| formula | symmetry | theory | result |
|---|---|---|---|
| RhPdCuAl | F-43m | ML-r2SCAN meta-GGA | spin polarisation at Fermi level -7 % |
| ordered Sn0.5Ge0.5S | P21 | ML-r²SCAN+rVV10 and r²SCAN | hole Frohlich coupling 0.8 |